Estimates from a network trained on simulations for possibly hypothetical materials:

[an ML model of a dielectric-dependent hybrid + spin-orbit coupling] Ag₀.₅K₀.₅NbO₃/Y₀.₅La₀.₅ScO₃ heterojunction, (001) orientation, at the in-plane lattice constant of SrTiO₃ (remark: this method failed a lab check): valence-band offset (K₀.₅Ag₀.₅NbO₃ minus La₀.₅Y₀.₅ScO₃) = 0.47 eV